compound & method & remark & predicted band gap (tail states included) [eV] \\
\hline
amorphous Sb61Y35Ta4 oxynitride with 12% N & ML-r²SCAN & a learned potential made the glass & 2.64 \\